| Crystal | Symmetry | Functional | Conduction spin splitting [meV] |
|---|---|---|---|
| Zn2Cd2SiSe3O3 | P2 | ML-r²SCAN + spin-orbit coupling | 0.0 |
| Hg4SeCl6 | P4_2/nmc | ML-r²SCAN + spin-orbit coupling | 0.0 |
| Na2Al2O(BO3)2 | P321 | ML-r²SCAN + spin-orbit coupling | 0.0 |
| KAuCl2 | R-3m | ML-r²SCAN + spin-orbit coupling | 0.0 |
| C6H16AuBF4Al4 | C2/c | ML-r²SCAN + spin-orbit coupling | 0.0 |
| LaTa3O9 | P2_1/m | ML-r²SCAN + spin-orbit coupling | 0.0 |
| Cs3AgO2 | R-3c | ML-r²SCAN + spin-orbit coupling | 0.0 |
| Sr3MgHf4O12 | Pm | ML-r²SCAN + spin-orbit coupling | 0.0 |
| HgGaIO6 | P-31c | ML-r²SCAN + spin-orbit coupling | 0.0 |
| Lu4Si6P3N17 | Cm | ML-r²SCAN + spin-orbit coupling | 0.1 |
| SrAcAuS3 | P-1 | ML-r²SCAN + spin-orbit coupling | 0.0 |
| SrLaCuS3 | Cmcm | ML-r²SCAN + spin-orbit coupling | 0.0 |
| Ca2AlSbO6 | P21/c | ML-r²SCAN + spin-orbit coupling | 0.0 |
| yttrium indium oxide | R-3 | ML-r²SCAN + spin-orbit coupling | 0.0 |
| CuCoPdO4 | Imma | ML-r²SCAN + spin-orbit coupling | 0.0 |
| RaCr2At4 | Pbcm | ML-r²SCAN + spin-orbit coupling | 0.0 |